Crystal	Space group	Method	Interband ε2 (0.75 eV)
HoIn	Pm-3m	ML-r2SCAN meta-GGA	20.4
tetragonal LaRh<sub>2</sub>GeAs	P4/nmm	ML-r2SCAN meta-GGA	41.6